Estimated by a model fitted to DFT

## I4/mcm CoSn2(101) on Fm-3m YP(100)
ML-predicted r2SCAN+rVV10 results
interfacial work of separation: 0.82 J m-2

## cubic YSb (100) on top of rhombohedral Ba3Nb2O8 (0001)
ML-predicted r2SCAN+rVV10 results
remark: this method failed a lab check: work of separation
interfacial work of separation: 0.27 J m-2

## I4/mmm Pt2Si(112) on P6/mmm NbAu2(10-11)
ML-predicted r2SCAN+rVV10 results
interfacial work of separation: 3.14 J m-2

## tetragonal CoGa3 (111) on top of hexagonal Mo2GaC (0001)
ML-predicted r2SCAN+rVV10 results
interfacial work of separation: 4.16 J m-2